These calculated values have been blurred a little, so none is exact.

If you need the complex binding energy (V$_\text{Ga}^{3-}$ + V$_\text{N}^{+}$ ⇌ (V$_\text{Ga}$-V$_\text{N}$)$^{2-}$, isolated defects minus complex) for a nearest-neighbor V$_\text{N}$–V$_\text{Ga}$ pair in gallium mononitride, approximate DFT-r2SCAN gives 3.38 eV.
For a nearest-neighbor Sn$_\text{Ga}$–Cu$_\text{Ga}$ pair in gallium monoarsenide, we find the approximate DFT-r2SCAN complex binding energy (Cu$_\text{Ga}^{2-}$ + Sn$_\text{Ga}^{+}$ ⇌ (Cu$_\text{Ga}$-Sn$_\text{Ga}$)$^{-}$, isolated defects minus complex) to be about 0.6 eV.
The approximate PBE0 complex binding energy (Y$_\text{Ca}^{0}$ + V$_\text{F}^{-}$ ⇌ (Y$_\text{Ca}$-V$_\text{F}$)$^{-}$, isolated defects minus complex) for a nearest-neighbor V$_\text{F}$–Y$_\text{Ca}$ pair in alpha-calcium difluoride is 0.21 eV.
If you need the complex binding energy (As$_\text{Si}^{+}$ + Si$_\text{i}^{2+}$ ⇌ (As$_\text{Si}$-Si$_\text{i}$)$^{3+}$, isolated defects minus complex) for a nearest-neighbor Si$_\text{i}$–As$_\text{Si}$ pair in elemental silicon, approximate DFT-r2SCAN gives about -0.99 eV.
The approximate DFT-HSE06 functional places the complex binding energy (Sc$_\text{Zr}^{0}$ + V$_\text{O}^{2+}$ ⇌ (Sc$_\text{Zr}$-V$_\text{O}$)$^{2+}$, isolated defects minus complex) for a nearest-neighbor V$_\text{O}$–Sc$_\text{Zr}$ pair in monoclinic zirconium(IV) oxide at about 0.96 eV.
Density functional theory with approximate DFT-HSE06 puts the complex binding energy (E$_{F}$ at the VBM, isolated defects minus complex) for a nearest-neighbor Cl$_\text{i}$–Se$_\text{Si}$ pair in elemental silicon at 0.39 eV.
The approximate DFT-HSE06 prediction for the complex binding energy (E$_{F}$ at the CBM, isolated defects minus complex) of a nearest-neighbor V$_\text{O}$–F$_\text{O}$ pair in tetragonal strontium titanium trioxide (remark: sensitive to the host's soft mode; the perfect host can distort, which the reference lacks) is about -0.26 eV.
Q: What is the approximate PBE0 complex binding energy (Al$_\text{Hf}^{-}$ + V$_\text{O}^{0}$ ⇌ (Al$_\text{Hf}$-V$_\text{O}$)$^{-}$, isolated defects minus complex) for a nearest-neighbor V$_\text{O}$–Al$_\text{Hf}$ pair in hafnium zirconate (Pc, ordered alloy structure)? A: about 0.6 eV.
Result for a nearest-neighbor Sn$_\text{Si}$–S$_\text{Si}$ pair in elemental silicon, approximate DFT-HSE06 level, complex binding energy (E$_{F}$ at midgap, isolated defects minus complex): 0.30 eV.
Next is a nearest-neighbor V$_\text{N}$–O$_\text{N}$ pair in sinoite (disilicon dinitride oxide) (remark: v_N can rearrange into a lower defect), where approximate PBE0 puts the complex binding energy (O$_\text{N}^{0}$ + V$_\text{N}^{-}$ ⇌ (O$_\text{N}$-V$_\text{N}$)$^{-}$, isolated defects minus complex) at about 1.2 eV.
The approximate DFT-HSE06 data give the complex binding energy (E$_{F}$ at the CBM, isolated defects minus complex) for a nearest-neighbor F$_\text{i}$–Bi$_\text{Si}$ pair in elemental silicon as 0.51 eV.
